crystal	space group	functional	predicted band gap [eV]
Cr2VO6	P42/mnm	ML-r2SCAN	0.00